{"formula": "Si₁₄.₉Al₉.₄B₈.₃Ti₃.₆O₆₃.₇ glass", "xc": "ML-r2SCAN+rVV10", "remark": "a learned potential made the glass", "Young modulus [GPa]": 66}
{"formula": "H-terminated diamond(001) with a palladium monosilicide overlayer", "xc": "ML-r2SCAN meta-GGA", "interface energy [J m⁻²]": 1.4}
{"formula": "Hg₂Ag₃Cd₄Al₃Se₄S₈", "sg": "Pmn2₁, orthorhombic", "case": "v_{Ag} migration, ion charge: 1, path: the easiest", "xc": "ML-HSE06 on a learned potential's paths", "barrier height for migration [eV]": 0.7}
{"formula": "1L-arsenene contacted by scandium(0001)", "xc": "ML-r2SCAN+rVV10", "unrelaxed work of adhesion [J m⁻²]": 4.7}
{"formula": "Ge5Te3W2O25", "sg": "I-43m", "xc": "ML-r2SCAN meta-GGA", "me* [m₀]": 0.8}
{"formula": "Si₃₆.₂P₄O₁₄.₃N₄₅.₄ glass", "xc": "ML-r2SCAN+rVV10", "remark": "a learned potential made the glass", "density [g/cm^3]": 2.9}
{"formula": "ordered In₀.₇₅Al₀.₂₅P", "sg": "I-42m, tetragonal", "case": "(102) surface plane", "xc": "ML-r2SCAN+rVV10", "ionization potential [eV]": 5.6}
{"formula": "Sr2ScGaO5", "sg": "Ima2", "case": "Mg on Ga's site, in the growth that favours it most", "xc": "ML-r2SCAN with HSE06 band edges", "remark": "further charges may be stable", "ΔHf (EF = E_VBM + Eg/2) [eV]": -0.4}
{"formula": "ordered SnTe₁.₂Se₀.₈Pb", "sg": "P1, triclinic", "xc": "ML-r2SCAN meta-GGA", "electronic contribution to the dielectric constant": 25}
{"formula": "P₂Te₄O₁₃", "sg": "P2₁/c, monoclinic", "xc": "ML-HSE06 hybrid DFT", "predicted E_gap [eV]": 4.7}
{"formula": "Th₂RbP₃", "sg": "P-3m1, trigonal", "xc": "ML-r2SCAN+rVV10", "incompressibility [GPa]": 57}
{"formula": "antimony-sulfur glass (41 at.% Sb and 59 at.% S)", "xc": "ML-r2SCAN+rVV10", "remark": "a learned potential made the glass", "Young modulus [GPa]": 19}